These calculated values have been blurred a little, so none is exact

Q: What does approximate HSE06 give for the Y-on-Al substitution in the first coordination shell of C at a site normally held by O in α-Al2O3 (remark: C_O–Y_Al(+4) may not be converged; the host may rearrange around C_O–Y_Al(+4); C_O(+4) may not be converged)?
A: The reaction energy gain for C_O(+4) + Y_Al(0) → C_O–Y_Al(+4) is 1.24 eV.

Task: estimate the approximate HSE06 result for Sn substituting for Hf adjacent to the Cu interstitial in baddeleyite-type HfO2.
Answer: complex binding energy for total charge +2 0.03 eV

Task: estimate the approximate HSE06 result for Ge on Zr's site next to Sc on Zr's site in monoclinic ZrO2 in P21/c.
Answer: complex binding energy for total charge -3 -0.41 eV

Task: estimate the approximate HSE06 result for a complex of an As_Si substitution and Zr replacing a Si atom in alpha-quartz SiO2 (remark: the host may rearrange around As_Si–Zr_Si(-1)).
Answer: stabilization energy of the pair in As_Si(-1) + Zr_Si(0) → As_Si–Zr_Si(-1) 1.22 eV

Task: estimate the approximate HSE06 result for a nearest-neighbor pair of a F_i interstitial and a carbon interstitial in silicon.
Answer: neutral binding energy 1.99 eV

Task: estimate the approximate HSE06 result for the 1NN complex of a single P atom replacing C with one H atom in an interstitial position in 4H-SiC in P63mc.
Answer: binding energy of the pair in charge state 0 0.8 eV

Task: estimate the approximate HSE06 result for C on O's site next to interstitial Ga in β-Ga2O3 (remark: C_O–Ga_i(+7) may not be converged).
Answer: association energy for C_O(+4) + Ga_i(+3) → C_O–Ga_i(+7) -2.19 eV

Q: What does approximate HSE06 give for one As atom in place of a host N atom with the N monovacancy as its nearest neighbour in wurtzite GaN in P63mc?
A: The binding energy (positive if they attract) (As_N(0) + v_N(0) → As_N–v_N(0)) is 0.79 eV.

Q: What does approximate HSE06 give for substitutional Mg on the Zn site adjacent to the O monovacancy in InGaZnO4 in P2/m (an ordered alloy)?
A: The pair binding energy (Mg_Zn(0) + v_O(0) → Mg_Zn–v_O(0)) is -0.68 eV.

Task: estimate the approximate HSE06 result for the H interstitial next to an extra H atom between lattice sites in Cu2O in Pn-3m.
Answer: energy lowering upon pairing, H_i(0) + H_i(0) → H_i–H_i(0) 1.43 eV